Machine-learning estimates, not calculations

At the ML-estimated r2SCAN+rVV10 level, the ytterbium(100) (Fm-3m)/tungsten carbide (10-10) (P-6m2) interface shows a work of separation (WoS) of 2.89 J m-2.
At the ML-estimated r2SCAN+rVV10 level, the Ca3Ti2O7(100) (Cmc21)/rubidium iodide (100) (Fm-3m) interface shows a work of separation (WoS) of 0.36 J m-2.